Estimates, from a fitted model

For each compound: ML-estimated electron affinity [eV]; ML-estimated fundamental band gap [electronvolts]; ML-estimated θ_D [kelvin]; ML-estimated bulk modulus [GPa]
SnBiH5N2F3 = 2.70 3.37 249 29
CsLaSnI6 = 2.80 2.66 96.6 11
PbFeO3 = 4.29 1.44 327 130
RbTbHgSe3 = 3.14 2.36 161 31
Cs0.99Rb0.01 = 1.85 3.61 39.7 2.0
TlI3 = 4.63 1.46 92.1 10
K6In4Se9 = 2.87 2.52 173 21
CeW3O11 = 5.43 2.93 323 80
Ca2SnC2 = 2.42 1.02 331 59
SrAs = 2.10 0.71 252 46
HfTl2Ga2Se6 = 3.60 1.71 164 28
SrHgS2 = 3.52 2.17 199 41
TaPbH6C2Cl5 = 3.63 2.96 161 12
CsK1.96SbO0.04 = 0.99 1.00 145 15
SnCBr3N2F5 = 4.08 3.38 140 10
BaLi2Mg2Sn2S8 = 3.72 2.74 283 38
CsNa3SrSb2 = 1.48 1.14 191 21
LaH6CCl3O = 2.30 5.67 256 21
CaHf3Te3Se4 = 4.30 0.65 194 40
PdCl1.2Br0.8 = 5.08 1.82 145 17
Cs0.05Rb0.95HoCdTe3 = 1.81 1.78 143 21
MnAg2SnTe4 = 4.72 0.78 154 38